Provenance: each value below was estimated by a machine-learned model emulating the named method, and none was calculated or measured. Some random noise has been added.

Question: For an interstitial F atom next to substitutional P on the As site in GaAs (F-43m), what is the binding energy (separated minus paired, all defects neutral) in estimated HSE06? Answer: 0.6 eV.
Applied to SiGe, ordered as zinc blende (the real alloy is random) containing a single Br atom replacing Si and F at an interstitial site as nearest neighbours, estimated HSE06 gives the defect binding energy (pair and separate parts all uncharged, positive means bound) as about 1.9 eV.
Method: estimated HSE06; property: binding energy of the added interstitial; structure: the Cr_i defect attached to the vacancy-dopant cluster Zn4V in silicon (remark: all defects neutral); value: 2.1 eV.
Method: estimated HSE06; property: neutral-state binding energy; structure: interstitial O as a nearest neighbour of an extra S atom between lattice sites in ZrSiO4; value: about 1.92 eV.
Checked the estimated HSE06 binding energy for one Na atom in place of a host Ge atom in the first coordination shell of a single F interstitial in SiGe (remark: all defects neutral) and got 2.2 eV.
System: Ni(111) bonded to TaN(001) (rock salt structure) with Cl at 13.5 atoms per nm² in between (remark: this method has passed no lab check, and failed one on pairs that react); functional: estimated r2SCAN+rVV10; relaxed adhesion energy (work per area to split the interface, minimized over which surface keeps the impurity): 1.9 J/m².
Modelling one Ta atom in place of a host Si atom paired with a single Al interstitial at nearest-neighbour distance in SiGe, ordered as zinc blende (the real alloy is random) with estimated HSE06, one finds that the association energy (energy released on pairing, with all species neutral) is 1.7 eV.
